crystal	symmetry	system	functional	remark	result
Pb(111) on BeAl2O4(100) (olivine structure)	-	-	ML-r2SCAN+rVV10	this method failed a lab check	reversible work per unit area to separate the interface into two free surfaces 0.9 J/m2
Ta2V3Mn	No. 194	-	ML-r2SCAN	-	estimated bandgap 0.0 eV
C3H2O4	No. 92	-	ML-r2SCAN	-	ΔHf -0.8 eV/atom
Bi2BePtO8	No. 10	-	ML-r2SCAN+U	-	bulk elastic modulus 153 GPa
MnTe2 homobilayer	-	-	ML-r2SCAN+rVV10	this method failed a lab check	energy per unit area required to separate the layers 0.38 J/m2
Ag2GeTeS2	No. 44	-	ML-r2SCAN and r2SCAN+rVV10	-	total (electronic + ionic) dielectric constant 12
amorphous Si24Ge7Se47Te22	-	-	ML-r2SCAN+rVV10	a learned potential made the glass	formation energy E_f -0.2 eV/atom
Be2AuAlTe4	I-42m	interstitial H	an ML model of the study of a defect (r2SCAN, against HSE06's band edges)	further charges may be stable	defect formation energy for a midgap Fermi level, minimized over the allowed atomic chemical potentials 1.5 eV
Ti5Nb8Se19	P-3m1	-	ML-r2SCAN	-	room-temperature resistivity 201 μΩ-cm
HfRh/diamond(100)	-	-	ML-r2SCAN with HSE06 band edges	this method failed a lab check	n-type Schottky barrier height 4.2 eV
Rh4AgMgGa2	No. 14	-	ML-r2SCAN	-	ΔHf -0.5 eV/atom
As2Sb2Te3	R-3m	-	ML-vdW-DF3-opt2	-	estimated bandgap 0.0 eV